Surrogate-model predictions

compound  method  work per unit area to separate the interface into two free surfaces [J m-2]
tetragonal Sn (101) covered by TiSi2 (010) (Cmcm)  estimated r²SCAN+rVV10  2.01